Predictions of a model fitted to DFT:

compound	method	film–substrate separation [angstrom]
Ta-terminated Ta2N(0001) (ε-Fe2N type)/TiAl(101) interface	ML-r²SCAN+rVV10	2.26
HfGeO4(001) (scheelite type)/CoAl(110) interface	ML-r²SCAN+rVV10	1.49
Ta-terminated Ta2N(10−11) (ε-Fe2N type)/Ga(010) interface	ML-r²SCAN+rVV10	1.21
Ta(110) on ZnO(11−20) (wurtzite structure)	ML-r²SCAN+rVV10	1.50
LiCl(001) (rock salt type)/In(101) interface	ML-r²SCAN+rVV10	3.58
Ga-terminated Ti2GaC(0001) (211 MAX type)/Au(111) interface	ML-r²SCAN+rVV10	2.15
Sr(111) on CaF2(111) (fluorite structure)	ML-r²SCAN+rVV10	2.52
CaSnO3(001) (orthorhombic perovskite type)/Ta(110) interface	ML-r²SCAN+rVV10	1.16